{"compound": "SrNa₂Si₂O₆", "space_group": "No. 4", "method": "ML-DFT (r2SCAN)", "static relative permittivity": 7}
{"compound": "VTaLi₆Te₈", "space_group": "No. 115", "method": "ML-r2SCAN and r2SCAN+rVV10", "ε_inf": 4.9}
{"compound": "crystalline Zr₃PbN₄/amorphous zirconia gate stack", "method": "ML-DFT (r2SCAN)", "remark": "a learned potential made the glass", "unrelaxed interfacial separation energy per unit area [J/m²]": 2.1}
{"compound": "ZnCdSe (Zn fraction 0.3125)–Zn₀.₅Mg₀.₅Se₀.₆₈₇₅Te₀.₃₁₂₅ heterointerface, pseudomorphic on GaSb(001)", "method": "ML-HSE06 with spin–orbit coupling", "remark": "this method failed a lab check", "ΔEc (Zn₀.₅Mg₀.₅Se₀.₆₈₇₅Te₀.₃₁₂₅ relative to Zn₀.₃₁₂₅Cd₀.₆₈₇₅Se) [eV]": 0.8}
{"compound": "Sr2Al2SiO7", "space_group": "P21", "method": "ML-r2SCAN+rVV10", "G [GPa]": 57}
{"compound": "Rh₈GaV₆Al", "space_group": "No. 4", "method": "ML-DFT (r2SCAN)", "bulk modulus [GPa]": 223}
{"compound": "Hg₂SiO₄", "space_group": "No. 227", "system": "at 300 K", "method": "ML-DFT (r2SCAN)", "phonon thermal conductivity of the isotopically pure crystal [W/m-K]": 2.3}
{"compound": "ZnDy₂S₄", "space_group": "No. 62", "system": "Mn at the Zn position, in the growth that favours it most", "method": "ML-r2SCAN with HSE06 band edges", "remark": "further charges may be stable", "defect formation energy with EF halfway between the VBM and CBM [eV]": -0.1}
{"compound": "Ga2SeO6", "space_group": "Pc", "system": "(110) surface", "method": "ML-DFT (r2SCAN)", "specific surface energy [J/m²]": 1.0}
{"compound": "(010) copper germanium selenide surface", "space_group": "No. 9", "system": "from the bulk band edges", "method": "ML-hybrid DFT (HSE06)", "valence band maximum below the vacuum level [eV]": 5.4}
{"compound": "(010) FrBTe₂ surface", "space_group": "No. 29", "method": "ML-DFT (r2SCAN)", "valence band maximum below the vacuum level [eV]": 4.3}
{"compound": "silicon(111) contacted by Er₅Si₃, with Sc segregated at the interface", "method": "ML-r2SCAN with HSE06 band edges", "remark": "this method failed a lab check; 4f levels left out", "barrier height ΦBn [eV]": 0.2}
{"compound": "Dy3Au4Zn2", "space_group": "Amm2", "system": "(100) surface", "method": "ML-r2SCAN+rVV10", "specific surface energy [J/m²]": 1.4}
{"compound": "(110) Pd₅YSi surface", "space_group": "No. 123", "method": "ML-DFT (r2SCAN)", "work function φ [eV]": 4.2}
{"compound": "caesium sulfide", "space_group": "No. 140", "system": "neutral S monovacancy, S-rich", "method": "ML-r2SCAN+rVV10", "ΔEf [eV]": 4.3}
{"compound": "film of rhodium(111) on YLF(101) (scheelite type)", "method": "ML-r2SCAN+rVV10 with HSE06 band edges", "barrier height ΦBn [eV]": 4.6}
{"compound": "Al₃LiP₂S₂", "space_group": "No. 115", "system": "at 300 K", "method": "ML-DFT (r2SCAN)", "phonon thermal conductivity of the isotopically pure crystal [W/m-K]": 37}
{"compound": "titanium", "space_group": "No. 194", "system": "Ru as a dilute alloying solute", "method": "ML-DFT (r2SCAN)", "enthalpy of solution from the pure element [eV]": -0.2}
{"compound": "CrBa₂O₄", "space_group": "No. 62", "system": "at 300 K", "method": "ML-DFT (r2SCAN)", "phonon thermal conductivity of the isotopically pure crystal [W/m-K]": 1.0}
{"compound": "C₁₈H₁₀F₂N₂O₄", "space_group": "No. 2", "method": "ML-r2SCAN+rVV10", "estimated band gap [eV]": 2.4}
{"compound": "HgCdTe (Hg fraction 0.25)–HgZnTe (Hg fraction 0.6875) heterointerface, pseudomorphic on CdTe(001)", "method": "ML-HSE06 with spin–orbit coupling", "remark": "this method failed a lab check", "ΔEc (Hg₀.₆₈₇₅Zn₀.₃₁₂₅Te relative to Hg₀.₂₅Cd₀.₇₅Te) [eV]": -0.4}
{"compound": "Ga₂Rb₂Sb₂Se", "space_group": "No. 12", "method": "ML-r2SCAN+rVV10", "me* [m0]": 0.25}
{"compound": "crystalline Ti₃WN₄/amorphous hafnium oxide gate stack", "method": "ML-DFT (r2SCAN)", "remark": "a learned potential made the glass; this method failed a lab check", "Φm,eff [eV]": 3.7}
{"compound": "ScTc/amorphous alumina gate stack", "method": "ML-DFT (r2SCAN)", "remark": "a learned potential made the glass", "unrelaxed interfacial separation energy per unit area [J/m²]": 3.6}